Surrogate-model predictions

When the Ce (001)–rock salt-type KCl (110) interface is calculated with ML-r²SCAN+rVV10 (remark: this method failed a lab check: a work of adhesion's change between two substrates), the work of separation is 0.53 J/m². We ran ML-r²SCAN+rVV10 on the orthorhombic ScGe (010)/tetragonal CoGa3 (100) interface and found that its work of separation is 2 J/m². When Pm-3m VTc(100) on P4/mmm K2PtCl4(001) is calculated with ML-r²SCAN+rVV10 (remark: this method failed a lab check: work of separation), the work of separation is 2.25 J/m². We ran ML-r²SCAN+rVV10 on the tetragonal Ta3B2 (100)/hexagonal CuS (0001) interface and found that its work of separation is 4.09 J/m². We ran ML-r²SCAN+rVV10 on Cu(001) on SiO2(001) (α-cristobalite structure) (remark: this method failed a lab check: a work of adhesion's change between two substrates) and found that its work of separation is 1.61 J/m². We ran ML-r²SCAN+rVV10 on the hexagonal Co (0001)/α-Tl (10-10) interface and found that its work of separation is 1.99 J/m². When I41/amd Sn(100) on Cmcm ScSi(010) is calculated with ML-r²SCAN+rVV10, the work of separation is 1.68 J/m². We ran ML-r²SCAN+rVV10 on Fm-3m HgPo(110) on P6222 CrSi2(10-10) (remark: this method failed a lab check: work of separation) and found that its work of separation is 2.03 J/m².